These calculated values have been blurred a little, so none is exact

| formula | symmetry | case | functional | migration enthalpy (within the (0 0 1) plane) [eV] |
|---|---|---|---|---|
| SiC | P63mc | Ge migration by the vacancy mechanism, 4H, on Si's site, paired with a vacancy of Si, charge -2, unpaired electrons: 2 | approximate r2SCAN | 2.73 |